Within ML-r2SCAN, the (0001) surface of HfSiS3 (R-3) is found to have an ionisation energy of 5.88 eV.

Within ML-DD-r²SCANH with spin-orbit coupling, ZnInRhO4 (Imma) is found to have an estimated bandgap of 2.91 eV.

Within ML-r2SCAN, V4NaRb3S12 (I41, #80) is found to have an ε_elec from r2SCAN of 5.83.

Si3P4 (P-43m, #215) was studied in ML-r2SCAN, where its ε_elec from r2SCAN equals 11.9.

Within ML-r2SCAN, In2Zn2Si6As10Se5 (P1, #1) is found to have a κL (avg., isotopically pure, 300 K, r2SCAN-BTE) of 6.1 W/mK.

Fm-3m Ir(100) on a P-3m1 SrMg2As2(10-11) substrate was studied in ML-r²SCAN+rVV10 with HSE06 band edges (remark: this method failed a lab check), where its electron injection barrier equals 0.52 eV.

The La_i defect in pyrochlore Sn2La2O7 (growth conditions giving the lowest defect formation energy) was studied in ML-r²SCAN with HSE06 band edges (remark: further charges may be stable), where its defect formation energy E^f for a mid-gap Fermi level equals 3.87 eV.

TiPbO4 (I-4, #82) (T/K = 300) was studied in ML-r2SCAN, where its isotope-pure lattice thermal conductivity (LTC) equals 2.58 W/mK.

Within ML-HSE06, NbBi3O7 (P21, #4) is found to have an ε∞ of 5.41.

Within ML-r²SCAN+rVV10, SnZr2O6(102) surface (P42/mnm, #136) is found to have an ionisation energy of 7.33 eV.

A neutral Cl vacancy in Li2PdCl6 (Fm-3m) (Cl-rich) was studied in ML-r2SCAN, where its E_f equals 1.26 eV.

a-GaGeTe (atomic ratio Ga:Ge:Te = 8:33:59) was studied in ML-r²SCAN+rVV10 (remark: a learned potential made the glass), where its elastic modulus equals 25.6 GPa.

Within ML-r2SCAN, a stack with a mixed oxide of phosphorus (75%) and tin (25%) between amorphous SiO2 and amorphous HfO2 (remark: a learned potential made the glass; this method failed a lab check; the HfO2 is largely crystalline) is found to have a ΔVth of -0.425 V.

GaAlLiTe3S3(10-10) surface (P-31m, #162) was studied in ML-r²SCAN+D4, where its work function φ equals 5.13 eV.

Within ML-r2SCAN, CoScB metallic glass (atomic ratio Co:Sc:B = 67:10:23) (remark: a learned potential made the glass) is found to have a density of 7.32 g/cm^3.

Within ML-r2SCAN, Sr8Be2GeSi5Ga4O28 (P1, #1) is found to have an ε∞ of 2.92.